Calculated results with some random noise added

monoclinic HfO2 (space group P21/c), 1NN complex of a single Sr atom replacing Hf with the Ca_Hf substitutional defect
functional: approximate HSE06
remark: the host may rearrange around Ca_Hf–Sr_Hf(-1); the host may rearrange around Ca_Hf(0)
association energy for Ca_Hf(0) + Sr_Hf(-1) → Ca_Hf–Sr_Hf(-1): 1.14 eV